{"compound": "Ce₃Ag₁₁HF₂₃", "space_group": "P2₁/c", "system": "fluorine–hydrogen anti-site defect pair, charge: 0", "method": "ML-DFT (r2SCAN)", "formation energy of a pair of neighbouring anti-site defects [eV]": 1.28}
{"compound": "Si₁₋ₓGeₓ (x = 0.6875)/GaAs₀.₂₅P₀.₆₂₅Sb₀.₁₂₅ heterojunction, pseudomorphic on Ge(110)", "method": "ML-HSE06 with spin–orbit coupling", "remark": "this method failed a lab check", "valence band lineup (Si₀.₃₁₂₅Ge₀.₆₈₇₅ measured from GaAs₀.₂₅P₀.₆₂₅Sb₀.₁₂₅) [eV]": 0.39}
{"compound": "Y₂Si₅Ir₄Rh₅", "space_group": "Amm2", "system": "rhodium–silicon anti-site defect pair, charge: 0", "method": "ML-DFT (r2SCAN)", "formation energy of a pair of neighbouring anti-site defects [eV]": 2.42}
{"compound": "NdIr₂B₂", "space_group": "Fddd", "method": "ML-DFT (r2SCAN)", "G-modulus [GPa]": 56}
{"compound": "LaRu₂Si₂", "space_group": "Imma", "method": "ML-DFT (r2SCAN)", "ΔE_f [eV/atom]": -0.90}
{"compound": "Sn in the Al matrix (T = 900 K)", "method": "ML-DFT (r2SCAN)", "ΔG_seg (bulk → GB) [eV]": -0.64}
{"compound": "Mg(0001) on S-ended Ti2SC(0001) (211 MAX structure)", "method": "ML-r2SCAN+rVV10", "remark": "this method failed a lab check", "separation work [J m-2]": 1.82}
{"compound": "H2O", "space_group": "Pbcm", "method": "ML-DD-r2SCANH", "estimated bandgap [eV]": 10.75}
{"compound": "LiFe₅O₉", "space_group": "P2₁/c", "method": "ML-r2SCAN+U", "ΔE_f [eV/atom]": -1.60}
{"compound": "In₀.₃₇₅Ga₀.₆₂₅As₀.₄₃₇₅Sb₀.₅₆₂₅/InAs heterojunction, pseudomorphic on InAs₀.₅Sb₀.₅(001)", "method": "ML-HSE06 with spin–orbit coupling", "remark": "this method failed a lab check", "conduction band lineup (InAs measured from In₀.₃₇₅Ga₀.₆₂₅As₀.₄₃₇₅Sb₀.₅₆₂₅) [eV]": -0.31}
{"compound": "β-AlGaO3/β-Al0.25In0.25Ga1.5O3 on β-Al0.25In0.25Ga1.5O3(010)", "method": "an ML model of a dielectric-dependent hybrid with spin–orbit coupling", "remark": "this method failed a lab check", "conduction band lineup (β-Al₀.₂₅In₀.₂₅Ga₁.₅O₃ measured from β-AlGaO₃) [eV]": -1.04}
{"compound": "InSSe", "space_group": "P-3m1", "method": "ML-DD-RSH-CAM with spin-orbit coupling", "estimated bandgap [eV]": 1.22}